Surrogate-model predictions

formula & theory & remark & work of separation [J/m²] \\
\hline
Ag2F(10-10)/Cu2CdGeTe4(110) interface & ML-predicted r2SCAN+rVV10 & this method failed a lab check: work of separation & 0.97 \\
Zr5Al3C(0001)/CoAl(111) interface & ML-predicted r2SCAN+rVV10 & - & 4.92 \\
Al(001) deposited on MoN(10−10) & ML-predicted r2SCAN+rVV10 & this method has passed no lab check, and failed one on pairs that react & 2.36 \\
Im-3m W(110) on R-3m CuRhO2(10-14) & ML-predicted r2SCAN+rVV10 & this method failed a lab check: work of separation & 4.22 \\
MgB2(10-10)/YVO4(100) interface & ML-predicted r2SCAN+rVV10 & this method failed a lab check: work of separation & 1.67 \\
Cu(001) deposited on RuSi(110) & ML-predicted r2SCAN+rVV10 & this method has passed no lab check, and failed one on pairs that react & 3.18 \\
R-3m Pt2Te3(0001) on I41/a ZrGeO4(001) & ML-predicted r2SCAN+rVV10 & this method failed a lab check: work of separation & 0.36 \\
Fm-3m ScSe(100) on Pm-3m HoHg(100) & ML-predicted r2SCAN+rVV10 & - & 1.53 \\
Hf3Si2(100)/HgI2(001) interface & ML-predicted r2SCAN+rVV10 & this method failed a lab check: work of separation & 2.01 \\
SrPd2(100)/V(110) interface & ML-predicted r2SCAN+rVV10 & - & 3.18 \\
I4/mmm Pa(101) on P6322 Ni3N(11-21) & ML-predicted r2SCAN+rVV10 & - & 6.51 \\
Ni(001) on HfSi(111) (FeB structure) & ML-predicted r2SCAN+rVV10 & this method has passed no lab check, and failed one on pairs that react & 4.51 \\
Os(0001)/SiO2(101) (I-42d) interface & ML-predicted r2SCAN+rVV10 & this method failed a lab check: work of separation & 2.22 \\
C2/m Nb2Se(001) on C2/c Ta2O5(111) & ML-predicted r2SCAN+rVV10 & this method failed a lab check: work of separation & 0.66 \\
SnO2(100)/Ga2AsP(100) [zincblende (110)] interface & ML-predicted r2SCAN+rVV10 & - & 1.11 \\
TiAl(001)/cubic CdS(100) interface & ML-predicted r2SCAN+rVV10 & this method failed a lab check: work of separation & 3.55 \\
Im-3m Ta(100) on Cc Ga2Se3(010) & ML-predicted r2SCAN+rVV10 & this method failed a lab check: work of separation & 2.6 \\
Sb(0001) deposited on BaO-terminated BaZrO3(001) & ML-predicted r2SCAN+rVV10 & this method failed a lab check: a work of adhesion's change between two substrates & 0.33 \\
LaMg(100)/AlGaAs2(100) [zincblende (110)] interface & ML-predicted r2SCAN+rVV10 & this method failed a lab check: work of separation & 2.01 \\
BiInO3(100)/CuInSe2(110) interface & ML-predicted r2SCAN+rVV10 & - & 0.98 \\
AgBr(110)/ScAuSn(110) interface & ML-predicted r2SCAN+rVV10 & - & 1.34 \\
Sc2O2S(0001)/InSe(0001) (P63/mmc) interface & ML-predicted r2SCAN+rVV10 & - & 0.23 \\
Im-3m Ta(110) on Pmmn Cu3Al(100) & ML-predicted r2SCAN+rVV10 & - & 4.06 \\
Pd(001) deposited on NaTaO3(010) & ML-predicted r2SCAN+rVV10 & this method failed a lab check: a work of adhesion's change between two substrates & 0.79 \\